Estimates for ideal, clean interfaces

According to ML-predicted r2SCAN+rVV10, B-terminated Mo2B(001) (CuAl2 structure) with a Ta(110) overlayer (remark: this method has passed no lab check, and failed one on pairs that react) has a work of interfacial separation per unit area of 5.58 J m⁻².